{"compound": "C17H16O", "space_group": "P2_1, #4", "method": "ML-r2SCAN, quasi-harmonic to first order", "r²SCAN orientation-averaged coefficient of linear thermal expansion at 300 K [×10⁻⁶ K⁻¹]": 23.3}
{"compound": "In2MoO6", "space_group": "P42/mnm", "system": "Ga on Mo's site", "method": "ML-HSE06", "remark": "further charges may be stable", "acceptor level (0/−1) above E_v [eV]": 0.83}
{"compound": "Ga0.3125Al0.6875Sb/Hg0.6875Cd0.3125S0.6875Te0.3125 heterojunction, (001) orientation, at the in-plane lattice constant of GaAs", "method": "ML-HSE06 with spin–orbit coupling", "remark": "this method failed a lab check", "barrier height for holes going from Al0.6875Ga0.3125Sb to Hg0.6875Cd0.3125S0.6875Te0.3125 [eV]": 0.76}
{"compound": "SrLi2SiS4", "space_group": "I222, #23", "method": "ML-r²SCAN", "shear elastic modulus [GPa]": 23.6}
{"compound": "Dy9Sb5O5", "space_group": "P4/n, #85", "method": "ML-r²SCAN", "remark": "4f levels left out", "estimated band gap E_g [eV]": 0.00}
{"compound": "PdGa2O5", "space_group": "R-3m, #166", "system": "V_O", "method": "ML-r2SCAN with HSE06 band edges", "remark": "further charges may be stable", "acceptor level (0/−1) above E_v [eV]": 2.26}
{"compound": "Al(111)/BaSiN2(010)", "method": "ML-r2SCAN+rVV10 with HSE06 band edges", "remark": "this method failed a lab check", "electron barrier height [eV]": 3.73}
{"compound": "Cs4Mg3H10", "space_group": "Cmce", "system": "interstitial Mg", "method": "ML-r2SCAN with HSE06 band edges", "remark": "further charges may be stable", "donor level (+1/0) above E_v [eV]": 3.01}
{"compound": "cubic zinc telluride", "system": "(110) face, from the bulk band edges", "method": "ML-r2SCAN+rVV10", "ionisation energy [eV]": 5.37}
{"compound": "interface between Ni(001) and ilmenite-structured ZnTiO3(0001)", "method": "ML-r2SCAN+rVV10 with HSE06 band edges", "electron barrier height [eV]": 1.80}
{"compound": "K0.5Ag0.5NbO3/NaTa0.75Nb0.25O3 on SrTiO3(001)", "method": "an ML model of a dielectric-dependent hybrid with spin–orbit coupling", "remark": "this method failed a lab check", "barrier height for electrons going from K0.5Ag0.5NbO3 to NaTa0.75Nb0.25O3 [eV]": 0.74}
{"compound": "Fm-3m Na2Te(111) on Fm-3m KCl(100)", "method": "ML-r2SCAN+rVV10 with HSE06 band edges", "barrier height for holes going from Na2Te to KCl [eV]": 3.07}
{"compound": "Ni4Ge3Ru2Pt9", "space_group": "Cmmm", "method": "ML-r²SCAN", "estimated band gap E_g [eV]": 0.00}
{"compound": "HgZnTe2", "space_group": "I-42m, #121", "system": "Al_Zn", "method": "ML-HSE06", "remark": "further charges may be stable", "donor level (+1/0) above E_v [eV]": 1.03}
{"compound": "In0.3125Ga0.6875Sb/In0.1875Al0.3125Ga0.5As0.125Sb0.875 on In0.125Al0.875Sb(001)", "method": "ML-HSE06 with spin–orbit coupling", "remark": "this method failed a lab check", "barrier height for electrons going from In0.3125Ga0.6875Sb to In0.1875Al0.3125Ga0.5As0.125Sb0.875 [eV]": 0.23}
{"compound": "Hg-1212 (Hg-1212)", "method": "ML-r2SCAN and HSE06", "static k value": 13.0}